All values below are estimates from a machine-learned model of what the named method would give, not calculations or measurements. Some random noise has been added.

Within ML-estimated HSE06, the interstitial binding energy (relative to the existing neutral cluster and a distant neutral interstitial, positive if bound) for the Co interstitial bound to the Mg4V complex in germanium comes to 1.85 eV.
Density functional theory with ML-estimated r2SCAN puts the interfacial work of separation (both surfaces relaxed, impurity retained by the one that binds it more strongly) for Ag(001) bonded to HfC(001) (rock salt structure) with an amount of N equivalent to 0.92 ML in between (remark: not checked against measurements) at 1.0 J/m2.
At the ML-estimated r2SCAN level, the interfacial work of separation (both surfaces relaxed, impurity retained by the one that binds it more strongly) for the Ir(001)/Nb2C(01-11) (anti-CdI2 structure) interface after the addition of an amount of F equivalent to 0.58 ML (remark: not checked against measurements) is about 0.40 J/m².
The ML-estimated r2SCAN value of the segregation energy per atom (most stable interface position minus a position inside the semiconductor) for B substituting for Si at the interface of Si(111) with an overlayer of Y2In (remark: an idealized interface) is -1.4 eV.
Applied to SiGe, ordered as zinc blende (the real alloy is random) with the Se_Si substitutional defect sitting right next to one Na atom in an interstitial position (remark: all defects neutral), ML-estimated HSE06 gives the defect-pair binding energy as 0.4 eV.
What does ML-estimated HSE06 give for the neutral complex binding energy of Fe substituting for Ge directly beside the Li_i defect in germanium? 1.70 eV.
For reference, the ML-estimated HSE06 neutral binding energy (referenced to the two isolated neutral defects, positive if pairing is favoured) for the nearest-neighbour configuration of F on the Ge sublattice and an extra Co atom between lattice sites in SiGe is 2.51 eV.
What does ML-estimated HSE06 give for the interstitial detachment energy (cost of moving the added interstitial far from the cluster, all species neutral) of Ge (Fd-3m) containing an extra B atom between lattice sites attached to the dopant-decorated vacancy SV? 4.7 eV.
As for Pd on the Ge sublattice and Zn at an interstitial site side by side in SiGe, the pairing energy (isolated neutral defects minus neutral pair, positive if bound) with ML-estimated HSE06 comes out at 2.0 eV.
The ML-estimated r2SCAN+rVV10 functional places the work of adhesion (energy per area to part the interface into relaxed surfaces, leaving the impurity where the energy is lower) for the Sr(111)/Ta-ended Ta2N(10-11) (ε-Fe2N structure) interface after the addition of Ti at an areal density of 9.4 nm^-2 (remark: this method has passed no lab check, and failed one on pairs that react) at 1.7 J/m2.
For Sn(100) on fluorite-type CoSi2(110) with a sheet density of 6.7e14 Cl atoms per cm² trapped beneath the film (remark: not checked against measurements), we find the ML-estimated r2SCAN work of adhesion (energy per area to part the interface into relaxed surfaces, leaving the impurity where the energy is lower) to be 0.0 J/m2.
Going by ML-estimated HSE06, the binding energy (separated minus paired, all defects neutral) for the nearest-neighbour configuration of substitutional N and one Ta atom in place of a host Ge atom in germanium should be 3.02 eV.
For a complex of Pt substituting for Ge and interstitial Hf at nearest-neighbour separation in SiGe, the binding energy (neutral pair relative to its separate neutral parts, positive if bound) expected from ML-estimated HSE06 is about 2.0 eV.
